Surrogate-model predictions for real and hypothetical materials (not calculations)

A (10-12) slab of Ag₂GeSi₃ [P-3m1] was studied in an ML model of the study of adsorption in HSE06 (starting from r2SCAN+rVV10's structures), where its adsorption energy of H by HSE06 equals -0.49 eV. Zr15SnO32 [Im-3m] was studied in ML-r²SCAN, where its predicted band gap equals 3.29 eV. Within ML-r2SCANh, AlSc₁₆Bi₁₅S₄₈ [R3] is found to have a formation energy of -1.34 eV per atom. Ag₄Pd₅Sc [R3m] was studied in ML-r²SCAN, where its formation energy equals -0.33 eV per atom. Within an ML model of the study of adsorption in HSE06 (starting from r2SCAN's structures), the (331) surface of K2USbO6 [Fm-3m] is found to have an adsorption energy of NH3 by HSE06 of -1.06 eV. Within ML-r2SCAN+rVV10 with HSE06 band edges, monolayer MoS2 on TiC(100) (remark: this method failed a lab check) is found to have an electron barrier of 0.49 eV. Ni₃Cr₂ZnAl₂La₁₄ [P4/mmm] was studied in ML-r²SCAN, where its plasma frequency equals 2.15 eV. Within ML-r²SCAN, In₅CuTe₈ [R3m] is found to have an electronic permittivity by r2SCAN of 11.4. AlGa₃N₄(010) [Cm] [wurtzite (11-20)] contacted by Co₂FeAl(100) [Fm-3m] was studied in ML-r2SCAN+rVV10 with HSE06 band edges (remark: this method failed a lab check), where its electron barrier equals 1.53 eV. the amorphous SiO₂/HfO₂ interface modified by an oxide layer of 75 at.% Cs and 25 at.% Bi on a cation basis was studied in ML-r²SCAN (remark: a learned potential made the glass; this method failed a lab check; the HfO2 is largely crystalline), where its threshold shift equals -1.949 V. Al₂GaAuCa [P2₁2₁2₁] was studied in ML-r²SCAN, where its plasma frequency equals 4.30 eV. NbBi₃Y₁₂O₂₈ [Immm] was studied in ML-r²SCAN, where its bulk modulus equals 153 GPa.